{"compound": "NbZrSe₃", "space_group": "C2/m", "method": "ML-DFT (r2SCAN)", "width of hyperbolic range [eV]": 0.05}
{"compound": "IrPtZn₄Os₂", "space_group": "P6̄m2", "method": "ML-DFT (r2SCAN)", "width of hyperbolic range [eV]": 0.00}
{"compound": "Ba₂CaIn₃Sn₄", "space_group": "P4̄m2", "method": "ML-DFT (r2SCAN)", "width of hyperbolic range [eV]": 0.02}
{"compound": "ZrCa₂Zn₂Ga₂", "space_group": "R3̄m", "method": "ML-DFT (r2SCAN)", "width of hyperbolic range [eV]": 0.00}
{"compound": "Sr₂CaYZn₄Ni₄", "space_group": "Pmc2₁", "method": "ML-DFT (r2SCAN)", "width of hyperbolic range [eV]": 0.00}
{"compound": "YMg₅Pd₆", "space_group": "P2/m", "method": "ML-DFT (r2SCAN)", "width of hyperbolic range [eV]": 0.00}
{"compound": "La₂SnIrTe₄", "space_group": "Amm2", "method": "ML-DFT (r2SCAN)", "width of hyperbolic range [eV]": 0.22}
{"compound": "Sc16Zn7In22Pt14", "space_group": "Pmmn", "method": "ML-DFT (r2SCAN)", "width of hyperbolic range [eV]": 0.00}